Approximate values: calculated results with some random noise added.

The table lists the approximate hybrid DFT (HSE06) binding energy Eb (positive if bound) for neutral pair from neutral constituents for F on O's site next to Mg on In's site in bixbyite In2O3 (Ia-3) as 2.92 eV.
With approximate hybrid DFT (HSE06), the binding energy Eb (positive if bound) for neutral pair from neutral constituents for the Si_As–Si_As center in cubic AsB (F4̄3m) is about 0.04 eV.
The entry for the Hf_Ga–Ti_Ga center in monoclinic Ga₂O₃ records the approximate hybrid DFT (HSE06) binding energy Eb (positive if bound) for neutral pair from neutral constituents as -0.21 eV.
For the C_N–C_N center in zinc-blende BN, the binding energy Eb (positive if bound) for neutral pair from neutral constituents at the approximate hybrid DFT (HSE06) level of theory is about 0.8 eV.
In the approximate hybrid DFT (HSE06) description of the Hᵢ–Hᵢ center in β-N₄Si₃ (P6₃/m), the binding energy Eb (positive if bound) for neutral pair from neutral constituents is 4.00 eV.
At the approximate hybrid DFT (HSE06) level, the binding energy Eb (positive if bound) for neutral pair from neutral constituents for Ta on W's site next to interstitial H in 2H-WSe2 (P63/mmc) is 2.34 eV.
Approximate hybrid DFT (HSE06) binding energy Eb (positive if bound) for neutral pair from neutral constituents for the S_N–Zn_Ga center in wurtzite GaN (P6₃mc): about 3.75 eV.
Next is the B_Ge–P_Ge center in Ge-I, where approximate hybrid DFT (HSE06) puts the binding energy Eb (positive if bound) for neutral pair from neutral constituents at about 1.47 eV.
Q: What is the approximate hybrid DFT (HSE06) binding energy Eb (positive if bound) for neutral pair from neutral constituents for the C_N–Si_Al center in wurtzite AlN (P6₃mc)? A: 5.0 eV.
System: the As_Si–C_Si center in zinc-blende Si₀.₅Ge₀.₅ (an ordered alloy) (remark: C_Si(0) can rearrange into a lower defect); functional: approximate hybrid DFT (HSE06); binding energy Eb (positive if bound) for neutral pair from neutral constituents: -0.20 eV.
Turning to the Si_Hf–Oᵢ center in monoclinic HfO₂, the approximate hybrid DFT (HSE06) binding energy Eb (positive if bound) for neutral pair from neutral constituents amounts to 0.34 eV.
